ML-r²SCAN+rVV10 gives the P6_3mc aluminum nitride (10-10)/P6_3/mmc tungsten disulfide (0001) interface (remark: this method failed a lab check) a work of separation of 0.47 J m⁻². ML-r²SCAN gives Sb in Cu at 850 K a ΔG_seg at grain boundaries of -0.71 eV. ML-r²SCAN gives orthorhombic Au14AlGe (Amm2) a Drude plasma energy ħΩ_p of 5.43 eV. ML-r²SCAN+rVV10 predicts that the (1 1 1) orthorhombic TaNi5 surface (Cmmm) has a vacuum work function of 4.62 eV.